To the reader: each result here is what a machine-learned model estimates the named functional would give, not a calculation or measurement. Some random noise has been added.

This section concerns the complex formed by an O vacancy and Au replacing Be (VO–AuBe) in wurtzite BeO (No. 186), whose pairing energy (neutral defects, isolated defects minus complex) in surrogate DFT-HSE06 is 7.8 eV.
The neutral-state binding energy for the barium-on-Mo substitution and one chlorine atom in place of a host S atom on neighbouring sites in 1L MoS2, according to surrogate DFT-HSE06, is 2.26 eV.
Entry for a pair made of a substitutional Zr impurity at the B site and a Fe interstitial in BN (F-43m): surrogate DFT-HSE06 pairing energy (neutral defects, isolated defects minus complex) = about 0.68 eV.
We report the surrogate DFT-HSE06 binding energy E_b (neutral pair from neutral constituents, energy cost of separating the pair) for Nb on Zn's site next to Ta on Zn's site in wurtzite ZnO (P63mc) as -0.20 eV.
Surrogate DFT-HSE06 | a defect pair of a F substitutional on As and an O substitutional on As (F<sub>As</sub>–O<sub>As</sub>) in CuAu-I ordered InGaAs<sub>2</sub> (P-4m2, No. 115, chemically ordered alloy) | E<sub>bind</sub> (positive = bound) for neutral defects | about 0.5 eV
The entry for a defect pair of lithium on the zinc site and silver on the zinc site (LiZn–AgZn) in ZnO records the surrogate DFT-HSE06 binding energy (positive if they attract) (between neutral defects) as about 0.8 eV.
Method: surrogate DFT-HSE06; property: binding energy (neutral defects, positive = bound); structure: a Cu–Y defect pair (Cu$_{In}$–Y$_{In}$) in bixbyite diindium trioxide; value: about 0.0 eV.
Method: surrogate DFT-HSE06; property: binding energy (positive if they attract) (between neutral defects); structure: a defect pair of an As atom occupying an O lattice site and a vacancy on the O sublattice in corundum (alumina); value: about 4.1 eV.
Applied to interstitial Li next to interstitial Ti in zinc-blende AlAs (F-43m), surrogate DFT-HSE06 gives the pair binding energy (> 0 is attractive) for neutral defects as about 0.5 eV.
For a defect pair of substitutional strontium on the tungsten site and the tungsten vacancy in 2H-WS2 (P63/mmc), the binding energy E_b (positive = bound) for neutral pair from neutral constituents at the surrogate DFT-HSE06 level of theory is about 0.9 eV.
The surrogate DFT-HSE06 prediction for the pairing energy (neutral defects, positive = bound) of B on Zn's site next to interstitial Nb in InGaZnO4 (P2/m, an ordered alloy) is 0.9 eV.
The surrogate DFT-HSE06 data give the Eb (energy cost of separating the pair) for neutral defects for Mo_i–Sc_i in zinc telluride as 0.2 eV.
